Learned estimates of DFT results for real and hypothetical materials.

Q: What does ML-r2SCAN meta-GGA give for SrBiO5P in P-1 (remark: without LO-TO splitting)?
A: The highest phonon wavenumber at q = 0 (without LO–TO splitting) is 1059 1/cm.

Q: What does ML-r2SCAN meta-GGA give for Ti2Ni-type PdMg2 (remark: without LO-TO splitting)?
A: The highest phonon wavenumber at q = 0 (without LO–TO splitting) is 310 1/cm.

Q: What does ML-r2SCAN meta-GGA give for Al2GaTi in P4/mmm (remark: without LO-TO splitting)?
A: The highest phonon wavenumber at q = 0 (without LO–TO splitting) is 337 1/cm.

Q: What does ML-r2SCAN meta-GGA give for W2InRbO8 in P2/c (remark: without LO-TO splitting)?
A: The highest phonon wavenumber at q = 0 (without LO–TO splitting) is 957 1/cm.

Q: What does ML-r²SCAN+rVV10 give for ZrAgKTe3 in Cmcm (remark: without LO-TO splitting)?
A: The highest phonon wavenumber at q = 0 (without LO–TO splitting) is 185 1/cm.

Task: estimate the ML-r2SCAN meta-GGA result for Mn2Hf7O16 in R-3 (remark: without LO-TO splitting).
Answer: highest phonon wavenumber at q = 0 (without LO–TO splitting) 757 1/cm

Q: What does ML-r2SCAN meta-GGA give for VNb4Si3 in I4/mcm (remark: without LO-TO splitting)?
A: The highest phonon wavenumber at q = 0 (without LO–TO splitting) is 454 1/cm.

Task: estimate the ML-r²SCAN+rVV10 result for InCd2P4N in F-43m (remark: without LO-TO splitting).
Answer: highest phonon wavenumber at q = 0 (without LO–TO splitting) 658 1/cm

Task: estimate the ML-r2SCAN meta-GGA result for TiTa2Th3Ca3O16 in P1 (remark: without LO-TO splitting).
Answer: highest phonon wavenumber at q = 0 (without LO–TO splitting) 807 1/cm

Task: estimate the ML-r2SCAN meta-GGA result for NaH2VO2 in C2/c (remark: without LO-TO splitting).
Answer: highest phonon wavenumber at q = 0 (without LO–TO splitting) 2275 1/cm

Q: What does ML-r2SCAN meta-GGA give for BeCsP in P63/mmc (remark: without LO-TO splitting)?
A: The highest phonon wavenumber at q = 0 (without LO–TO splitting) is 613 1/cm.

Q: What does ML-r²SCAN+rVV10 give for GeSSe in P21/m (remark: without LO-TO splitting)?
A: The highest phonon wavenumber at q = 0 (without LO–TO splitting) is 365 1/cm.